Fddd Sc2S3(001) on I4/mmm Ca2ZnN2(001) | ML-r2SCAN+rVV10 with HSE06 band edges | valence band offset (Sc₂S₃ relative to Ca₂ZnN₂): -0.8 eV
Cs3MoSb8 (C2), (20-1) surface | ML-r2SCAN | specific surface energy: 0.1 J/m2
a-SiO₂–CoZr interface | ML-r2SCAN (remark: a learned potential made the glass) | unrelaxed work of separation: 2.2 J/m2
Rh₃Te₂ in contact with ZnO(0001) | ML-r2SCAN | interfacial energy per unit area (γ_int): 1.2 J/m2
orthorhombic vanadium zinc carbide V₅ZnC₂ (Immm), (001) slab | ML-r2SCAN | specific surface energy: 2.4 J/m2
Ba2ScGaO5 (Imma), O vacancy | ML-HSE06 (remark: further charges may be stable) | donor level (0/+1) above E_v: 3.8 eV
orthorhombic CaFeGeO₄ (Pnma) | ML-r2SCAN+U | effective mass of a hole (m*_h): 24 mₑ
Ir(001)/ZnF₂(100) | ML-r2SCAN+rVV10 with HSE06 band edges | Schottky barrier to the conduction band: 2.4 eV
a-LaGdO₃ deposited on 1L WSe₂ | ML-r2SCAN with hybrid band edges (remark: a learned potential made the glass; this method failed a lab check) | conduction band offset (LaGdO₃ relative to WSe₂): 2.9 eV
tetragonal intermetallic Ag₂Ni₃Rh₃ (I4) | ML-r2SCAN | modulus of rigidity (G): 69 GPa
Mg3SnP2Se2 (P3m1) | ML-HSE06 | predicted E_g: 0.9 eV
triclinic Gd₄Al₄Mo₂S₁₂O₅ (P-1) | ML-r2SCAN (remark: without LO-TO splitting) | top zone-centre optical mode: 748 1/cm
tetragonal intermetallic Mg₂NbCu₉ (P4/mmm) | ML-r2SCAN | plasma frequency ω_p: 4.1 eV
orthorhombic zirconium iron rhodium nitride Zr₁₀Fe₉Rh₅N₆ (Cmcm), (023) slab | an ML model of the study of adsorption in HSE06+D4 (starting from r2SCAN's structures) | ΔE_H* (HSE06+D4): -1.2 eV
amorphous Si20Bi17Te41Se22 | ML-r2SCAN with HSE06's shift (remark: a learned potential made the glass; this method failed a lab check) | predicted Tauc gap: 1.2 eV
rhombohedral copper tungsten rhenium oxide Cu₂WReO₆ (R-3) | ML-r2SCAN+U | effective mass of a hole (m*_h): 1.6 mₑ
Cr(110)/W-terminated W₂B(001) | ML-r2SCAN+rVV10 (remark: this method failed a lab check) | work of interfacial separation per unit area: 5.2 J/m2
orthorhombic Li₃Mg₂V₄Sb₄O₂₄ (Imm2) | ML-r2SCAN+U | predicted E_g: 0.3 eV
Ba(110)/B-terminated TiB₂(0001) | ML-r2SCAN+rVV10 (remark: this method failed a lab check) | work of interfacial separation per unit area: 3.2 J/m2
hexagonal PdSi₄₇Ga₆ (P-6), (10-12) slab | an ML model of the study of adsorption in HSE06+D4 (starting from r2SCAN's structures) | E_ads of CO (HSE06+D4): -1.2 eV
monoclinic Y₇HfGa₂₁Ni₃O₄₇ (C2/m), (010) slab, from the bulk band edges | ML-HSE06 | ionization potential: 7.1 eV
monoclinic MgBeGe₂N₄ (C2) | ML-r2SCAN | effective mass of a hole (m*_h): 1.2 mₑ
ZrSiS(001) [P4/nmm] contact to Rb₂HgO₂(001) [I4/mmm], lattice match 2 | ML-r2SCAN+rVV10 with HSE06 band edges (remark: this method failed a lab check) | Schottky barrier to the conduction band: 2.8 eV
orthorhombic zinc hafnium nitride Zn₄HfN₄ (Pnnm) | ML-r2SCAN | effective mass of a hole (m*_h): 1.1 mₑ